Surrogate-model predictions

We ran surrogate HSE06 on the Cu interstitial immediately neighbouring one Ge atom in place of a host Al atom in α-Al2O3 and found that its association energy for Ge_Al(+1) + Cu_i(+1) → Ge_Al–Cu_i(+2) is -0.26 eV.
When Sr substituting for Hf in the first coordination shell of a single Hf vacancy in Hf0.5Zr0.5O2 in hafnia's polar orthorhombic form, with Hf and Zr in alternate (001) planes is calculated with ML-HSE06, the energy lowering upon pairing, Sr_Hf(-2) + v_Hf(0) → Sr_Hf–v_Hf(-2) is 1.12 eV.
We ran ML-estimated HSE06 on the As_N-F_i complex in wurtzite GaN and found that its binding energy (positive if they attract) (Fermi level at the valence band's top) is 1.68 eV.
We ran ML-r2SCAN on diffusing Co interstitials carrying total charge 0 in SnO [P4/nmm] (tetragonal) and found that its migration energy is 0.57 eV.